According to ML-r²SCAN, the (01-12) facet of rhombohedral Sc3Ti5N8 [R-3m, rhombohedral] has a surface energy of 1.45 J/m². At the ML model of a dielectric-dependent hybrid+SOC level, the SrHf0.5Ti0.5O3–NaSbO3 heterointerface (substrate: YLuO3(001)) (remark: this method failed a lab check) shows a hole barrier from the first layer into the second of 0.35 eV. At the ML-r2SCAN+rVV10 level, AlP(110) on a Bi2O3(010) substrate (remark: this method failed a lab check) shows a work of separation of 1.04 J/m². According to ML-r²SCAN, the (210) facet of cubic ZrNb [Pm-3m, cubic] has a work function of 3.70 eV.